Estimates, from a fitted model

For each compound: ML-estimated high-frequency dielectric constant; ML-estimated bulk modulus B [GPa]; ML-estimated Debye temperature Θ_D [K]; ML-estimated band gap [eV]; ML-estimated fusion temperature [K]
GeCN2: 4.45, 65, 466, 3.29, 1008
strontium titanium nickel oxide SrTi4Ni3O12: 5.6, 200, 629, 2.23, 1921
Al0.64In0.13B0.23C0.1N0.9: 4.52, 177, 734, 4.02, 1855
yttrium chromium fluoride YCrF6: 2.08, 53, 395, 4.19, 1573
Cs6YHo4Br18Cl3: 3.05, 16.1, 140, 5.15, 1115
terbium yttrium oxide TbYO3: 3.87, 152, 446, 5.41, 2466
iron erbium sulfide FeEr2S4: 6.1, 77, 278, 1.54, 1811
SrY2Al2O7: 3.73, 176, 655, 5.96, 2076
K3MnAl3TeS6: 4.13, 28.9, 237, 3.10, 1155
Mn0.76Zn0.24O: 4.36, 136, 474, 3.27, 1814
Mn7NbS12: 9.9, 63, 324, 1.15, 1277
gadolinium beryllium oxide Gd2BeO4: 3.97, 139, 411, 5.84, 2237
ClN: 2.92, 5.8, 143, 4.48, 173
As5KMn2Rb2Zn4: 8.3, 34.3, 217, 0.89, 1208
DyCrN3: 9.3, 155, 480, 1.32, 1828
Sn0.9Si0.1S2: 6.4, 26.9, 225, 2.36, 961
I3N: 7.1, 8.4, 102, 1.57, 306
aluminum indium nitride Al0.71In0.29N: 4.66, 179, 667, 3.75, 2225
thulium rhodium nitride Tm3RhN4: 10.6, 185, 408, 0.88, 2161
scandium tungsten nitride ScW4N9: 9.6, 236, 445, 1.45, 1936
indium aluminum telluride In1.97Al0.03Te3: 8.6, 24.0, 156, 1.07, 944
Sr2LaTaO6: 4.12, 130, 383, 4.58, 2550
FNZr (R-3m): 5.2, 157, 516, 3.13, 2101
Ca0.92Eu0.08H2O2: 2.67, 35.1, 398, 5.24, 1015